Rough figures, taken from calculations and perturbed at random

approximate HSE06 predicts that the boron–boron complex (B_Si–B_Si) in 4H-silicon carbide [P63mc] has a binding energy (positive if they attract) (B_Si(0) + B_Si(0) → B_Si–B_Si(0)) of 0.74 eV.